Estimates, from a fitted model

For each compound: ML-estimated highest phonon frequency [cm⁻¹]; ML-estimated formation energy [eV/atom]
Mg2Sn0.12Si0.88: 281 -0.23
Sm0.9Yb0.1FeO3 (No. 62): 648 -2.84
NaTiSi1.99Ge0.01O6: 1041 -3.05
CaFe0.7Sb0.3F5: 635 -3.18
KAg2N: 554 0.21
Gd0.9Er0.1Cr3B4O12: 1316 -2.75
Tl2Mg3Se6O18: 868 -1.43
FeGeO(CO4): 1456 -1.64
LiAlS2: 466 -1.50
Er2Te2Se: 176 -1.69
Hg0.96Cd0.04C2N2: 2266 0.52
Cs2In2Br6: 191 -1.45
Hg0.8Zn0.2S: 334 -0.38
La4Ga6Co4O21: 763 -2.44
Cs2La2Zr3O10: 748 -3.49
Na4Cl2O: 400 -1.82
CdHg2Te3: 155 -0.27
BI: 991 -0.02
MnI: 210 -0.51
Ti5Fe0.17Sb2.83 (No. 140): 323 -0.62
SnTeO4: 802 -1.51
K2Si3As3: 510 -0.40
K4Tm3F13: 488 -3.88
Ca0.95Sr0.05SiSnO5: 990 -2.86